At the ML-r2SCAN + spin-orbit coupling level, Bi8N14OSi5 in P2_1/m shows a spin splitting of the conduction band of 0.0 meV.
According to ML-DFT (r2SCAN), FKLaP in P4/nmm has an E_coh per atom of 4.53 eV per atom.
According to ML-DFT (r2SCAN), TiNbPt14 in P4/mmm has a cohesive energy per atom with spin-orbit coupling (SOC) of 5.65 eV per atom.
According to ML-hybrid DFT (HSE06), O_Te in barium ditelluride in I4/mcm (remark: further charges may be stable) has a charge-state transition level (+/0) under the CBM of 1.32 eV.